Compound & Functional & Remark & Threshold shift [V] \\
\hline
amorphous SiO$_{2}$/HfO$_{2}$ with a mixed-oxide dipole layer (75% Eu, 25% Sc) & ML-r2SCAN meta-GGA & a learned potential made the glass; this method failed a lab check; the HfO2 is largely crystalline & -0.346 \\